# Properties predicted by machine learning (not first-principles results)

compound & symmetry & system & theory & remark & result \\
\hline
face-centered cubic Ag(110)/cubic Rb₂TeCl₆(111) & - & - & ML-r²SCAN+rVV10 with HSE06 band edges & this method failed a lab check & φBn 0.46 eV \\
FeAsPd₄Se₅ & C2, #5 & - & ML-r²SCAN+D4 & - & predicted E_gap 0.00 eV \\
YAlCu4 & P-6m2 & - & ML-DFT (r2SCAN) & - & bulk modulus B 116 GPa \\
NiIn2Ga5 & P4/mmm & (001) surface & ML-RPBE & - & energy of hydrogen adsorption with the revised Perdew–Burke–Ernzerhof (RPBE) functional 0.49 eV \\
La2Tm6CP6 & Fm-3m & (100) surface & an ML model of the study of adsorption in HSE06 (starting from r²SCAN's structures) & - & Ead of S using HSE06 -2.24 eV \\
Cu₂HgGeS₄ & Pmn2₁, #31 & Mg on the Cu site (Mg_Cu), in the growth that favours it most & ML-r²SCAN with HSE06 band edges & further charges may be stable & formation energy for EF in the middle of the band gap 0.45 eV \\
Ba₀.₅Pb₀.₅TiO₃/CaZrO₃ interface, strained to LaScO₃ (001) & - & - & an ML model of a dielectric-dependent hybrid + SOC & this method failed a lab check & CBO (CaZrO₃ relative to Ba₀.₅Pb₀.₅TiO₃) 2.26 eV \\
V₆Re & R3̄, #148 & - & ML-DFT (r2SCAN) & - & ωp 5.45 eV \\
VN/ZnO(101̄0) interface & - & - & ML-r²SCAN with HSE06 band edges & this method failed a lab check & φBn -0.07 eV \\
RaWO₄ & I4₁/a, #88 & - & ML-TASK & - & predicted E_gap 6.32 eV \\
Ho7PtI12 & R-3 & (3-2-12) surface & ML-r²SCAN+rVV10 & - & surface energy γ 0.29 J/m2 \\
erbium oxyfluoride (ErOF) & P4/nmm, #129 & - & ML-DFT (r2SCAN) & - & high-frequency relative permittivity 3.30 \\